Estimates, from a fitted model

Y4Zr3Al3B6C5 features an ML-estimated room-temperature thermal conductivity of 21 W/(m K).